Q: What does ML-r²SCAN give for AlCu2Ni [P4/mmm, tetragonal]?
A: The plasma frequency is 6.66 eV.

Task: estimate the ML-r²SCAN result for the Ag8Ga7S8SbSe8 (11-1) surface [P1, triclinic].
Answer: surface energy 0.31 J/m²

Q: What does ML-r²SCAN with HSE06 band edges give for Sc5Pb3 deposited on c-BN (110) (remark: this method failed a lab check)?
A: The electron barrier is 2.87 eV.

Q: What does ML-r²SCAN+rVV10 give for the Fm-3m rubidium bromide (100)/P4mm lead titanate (100) interface, fit 2 (remark: this method failed a lab check)?
A: The work of separation is 0.49 J/m².

Task: estimate the ML-r²SCAN+rVV10 result for an iridium (111)/niobium disilicide (11−21) stack (remark: this method failed a lab check).
Answer: work of separation 4.86 J/m²

Task: estimate the ML-r²SCAN with HSE06 band edges result for a Si antisite on the Sn site in Ir2Nb2SiSn [Pm, monoclinic] (remark: further charges may be stable).
Answer: transition level above valence band (0/-1) 1.41 eV

Task: estimate the ML-r²SCAN and r²SCAN+rVV10 result for LiPbI3 [Pnma].
Answer: static permittivity 21.8

Task: estimate the ML-r²SCAN result for Ga2Mg3Y [Pnma, orthorhombic].
Answer: plasma frequency 3.04 eV

Task: estimate the ML-r²SCAN+rVV10 result for C10H8N4 [P-1, triclinic].
Answer: mean electron mass 4.2 electron masses

Q: What does an ML model of the study of adsorption in HSE06+D4 (starting from r²SCAN+rVV10's structures) give for the B2Ga3InP6 (101) surface [C2/c, monoclinic]?
A: The adsorption energy of H by HSE06+D4 is -0.41 eV.

Q: What does ML-r²SCAN+rVV10 give for K2ZnSnSe4 [C2/c] (temperature: 300)?
A: The mean lattice thermal conductivity with one isotope of each element at 300 K by the Boltzmann equation in r2SCAN is 0.47 W/(m K).

Q: What does ML-r²SCAN with HSE06 band edges give for a Cu antisite on the In site in Cu2In2S3Te [C2, monoclinic] (remark: further charges may be stable)?
A: The transition level above valence band (0/-1) is 0.28 eV.

Q: What does ML-HSE06, on the structure from r²SCAN+U give for BeSrNi4V4O16 [I-4c2]?
A: The electronic permittivity in HSE06 is 4.17.

Task: estimate the ML-r²SCAN+rVV10 result for Cd2MgSe2Te [I-4m2, tetragonal].
Answer: hole mass 0.74 m_e

Task: estimate the ML-r²SCAN with hybrid band edges result for a-Nb0.8Si0.2O1.75N0.44 deposited on SiGe3 (remark: a learned potential made the glass; this method failed a lab check).
Answer: electron barrier 0.61 eV

Q: What does ML-HSE06 give for the Ca2F2MgO2 (001) surface [I4/mmm, tetragonal] (from the bulk band edges)?
A: The ionization potential is 5.28 eV.

Q: What does ML-r²SCAN+rVV10 give for SbTeS glass (atomic ratio Sb:Te:S = 31:61:8) (remark: a learned potential made the glass)?
A: The formation energy is 0.00 eV/atom.

Q: What does an ML model of a dielectric-dependent hybrid with spin–orbit coupling give for the potassium tantalate/Ba0.5Sr0.5TiO3 heterojunction, coherently strained to (001)-oriented KTa0.5Sb0.5O3 (remark: this method failed a lab check)?
A: The hole barrier from the first layer into the second is -0.39 eV.

Q: What does ML-r²SCAN give for a-Si–Y–B–O (28.5 at.% Si, 4.1 at.% Y, 1.7 at.% B and 65.7 at.% O) (remark: a learned potential made the glass)?
A: The static dielectric constant is 4.99.

Task: estimate the ML-r²SCAN result for Y26.9Sr6.8Si6.4O59.9 glass (remark: a learned potential made the glass).
Answer: formation energy -3.47 eV/atom

Q: What does ML-HSE06 give for AgCs2F6Na [Fm-3m, cubic]?
A: The predicted band gap is 2.74 eV.

Task: estimate the ML-HSE06 result for amorphous Si46Mg28Al19La7 oxide (remark: a learned potential made the glass).
Answer: predicted gap with tail states 5.52 eV

Q: What does ML-r²SCAN give for the (100) surface of LaBO3 [Pnma] (from the bulk band edges)?
A: The ionization potential is 6.31 eV.

Task: estimate the ML-r²SCAN result for ScIr2 deposited on β-Ga2O3 (100).
Answer: interface energy -1.34 J/m²